Estimated by a model fitted to DFT

When cubic VN(100)/AlB2-type ThNi₂(0001) is calculated with ML-r2SCAN+rVV10, the work of interfacial separation is 2.88 J/m^2.

We ran ML-r2SCAN+rVV10 on I4/m Ti5Te4(100) on Pm-3m ZrRu(100) and found that its work of interfacial separation is 2.61 J/m^2.

When hexagonal Ru(101̄0)/cubic SrF₂(110) is calculated with ML-r2SCAN+rVV10 (remark: this method failed a lab check: work of separation), the work of interfacial separation is 0.7 J/m^2.

When the interface between AgMg(110) and Mo-terminated Mo₂B(001) is calculated with ML-r2SCAN+rVV10 (remark: this method has passed no lab check, and failed one on pairs that react), the work of separation (WoS) is 3 J/m^2.

We ran ML-r2SCAN+rVV10 on tetragonal TiSb₂(110)/ε-ZnO₂H₂(010) (remark: this method failed a lab check: work of separation) and found that its work of interfacial separation is 1.2 J/m^2.

When cubic antiperovskite Ca₃PN(100)/cubic BP(110) is calculated with ML-r2SCAN+rVV10, the work of interfacial separation is 1.62 J/m^2.

When β-MoTe₂(001)/α-Co₂Si(101) is calculated with ML-r2SCAN+rVV10, the work of interfacial separation is 1.49 J/m^2.

When rhombohedral Y₂C(0001)/palmierite-type Ba₃V₂O₈(0001) is calculated with ML-r2SCAN+rVV10 (remark: this method failed a lab check: work of separation), the work of interfacial separation is 0.6 J/m^2.

When tetragonal CoGa₃(100)/cubic KMgF₃(100) is calculated with ML-r2SCAN+rVV10 (remark: this method failed a lab check: work of separation), the work of interfacial separation is 0.59 J/m^2.

We ran ML-r2SCAN+rVV10 on face-centered cubic Rh(111)/hexagonal Zn(0001) and found that its work of interfacial separation is 3.93 J/m^2.

When Pm-3m LaMg(110) on Fd-3m ZnAl2O4(111) is calculated with ML-r2SCAN+rVV10 (remark: this method failed a lab check: work of separation), the work of interfacial separation is 3.02 J/m^2.

We ran ML-r2SCAN+rVV10 on orthorhombic Ni₂Si(001)/bct In(101) and found that its work of interfacial separation is 2.44 J/m^2.

We ran ML-r2SCAN+rVV10 on monoclinic Ta₂Se₃(101̄)/antifluorite Ir₂P(111) and found that its work of interfacial separation is 1.24 J/m^2.

We ran ML-r2SCAN+rVV10 on tetragonal Zr₂Ni(211)/Cu3Au-type HfIr₃(100) and found that its work of interfacial separation is 5.64 J/m^2.

We ran ML-r2SCAN+rVV10 on orthorhombic InS(101)/cubic CdSe(110) and found that its work of interfacial separation is 0.39 J/m^2.

We ran ML-r2SCAN+rVV10 on cubic Co₂MnSi(111)/orthorhombic KCuO₂(010) (remark: this method failed a lab check: work of separation) and found that its work of interfacial separation is 0.64 J/m^2.